ML-r²SCAN gives Li₆Lu₂BeO₈ [I4̄2d] (at 300 K) an isotopically pure lattice thermal conductivity of 3.5 W/m·K.